The numbers that follow are not calculations or measurements: all are machine-learned estimates of what the specified method would give. Some random noise has been added.

In this work, the binding energy (neutral defects, isolated defects minus complex) for the Ru interstitial next to the S interstitial in alpha-Al2O3 at the estimated HSE level is 3.4 eV.
Method: estimated r2SCAN+rVV10; property: separation energy per unit area (after relaxation, impurity kept on the side that minimizes the energy); structure: MoB2 (10-14) (rhombohedral MoB2 structure) coated with Mg (0001), with 3.4e14 atoms/cm² of N at the boundary (remark: this method has passed no lab check, and failed one on pairs that react); value: 2.4 J m⁻².
In the case of 1L-WS2 containing a single Hf atom replacing W and the Ge_W substitutional defect as nearest neighbours, the neutral-state binding energy from estimated HSE is 1.0 eV.
Based on estimated HSE, the binding energy of the added interstitial for the vacancy-centred Be3V cluster in α-germanium with B at an interstitial site attached (remark: all defects neutral) is estimated at about 2.89 eV.
Estimated r²SCAN | an interstitial Ru atom located at the Ge (100)/Ag boundary (remark: an idealized interface) | solute segregation energy (energy with the dopant at its preferred interface site less that with it in the semiconductor) | -1.7 eV
Estimated r2SCAN+rVV10 predicts the relaxed work of adhesion for the Sn (100)/TaN (110) (rock salt structure) interface after the addition of 13.5 N atoms per square nanometre (remark: this method has passed no lab check, and failed one on pairs that react) to be about 0.7 J m⁻².
Estimated r²SCAN | the Zn_i defect at the boundary between Si (100) and a film of amorphous Zr0.9Y0.1O1.95 (remark: an idealized interface; a learned potential made the glass) | segregation energy | -0.8 eV
The estimated HSE data give the E_b (isolated defects minus complex) for neutral defects for the Al–B complex (Al(i)–B(i)) in diamond cubic Si (Fd-3m, no. 227) as 1.9 eV.
